Neural-network predictions for real and hypothetical materials (not first-principles results):

compound & space group & method & result \\
\hline
U$_{2}$Pd$_{5}$Pt$_{5}$ & C2/m & ML-r²SCAN & lowest plasmon energy 17.9 eV \\
Ba$_{3}$Ca$_{2}$Ga$_{4}$Fe$_{3}$Au$_{4}$ & Pm & ML-r²SCAN & figure of merit ρ$_{0λ}$ 40.2 ×10⁻¹⁶ Ω m² \\